These calculated values have been blurred a little, so none is exact.

The predicted complex binding energy (neutral pair from neutral constituents, energy released on pairing) for Ca on Ga's site next to S on N's site in wurtzite GaN (P63mc), using approximate hybrid DFT (HSE06), is about 3.17 eV.
The approximate hybrid DFT (HSE06) data give the complex binding energy (neutral pair from neutral constituents, energy released on pairing) for Si on Hf's site next to a vacancy of Hf in HfZrO4 (Pc, an ordered alloy) (remark: the host may rearrange around Si_Hf–v_Hf(0); v_Hf(0) can rearrange into a lower defect; the host may rearrange around v_Hf(0); v_Hf can rearrange into a lower defect) as 1.4 eV.
We report the approximate hybrid DFT (HSE06) complex binding energy (neutral pair from neutral constituents, energy released on pairing) for a nearest-neighbor Ge_Al–C_Al pair in alpha-aluminum(III) oxide as about 1.88 eV.
Estimated complex binding energy (neutral pair from neutral constituents, energy released on pairing) for a nearest-neighbor Si_Hf–Al_Zr pair in hafnium zirconate (Pc, modeled as an ordered alloy) (approximate hybrid DFT (HSE06)): about 0.95 eV.
For reference, the approximate hybrid DFT (HSE06) complex binding energy (neutral pair from neutral constituents, energy released on pairing) for Al on Y's site next to N on O's site in cubic Y2O3 (Ia-3) is 0.59 eV.
For a nearest-neighbor V_O–Sn_Si pair in low quartz (silicon(IV) oxide), the complex binding energy (neutral pair from neutral constituents, energy released on pairing) at the approximate hybrid DFT (HSE06) level of theory is 1.7 eV.
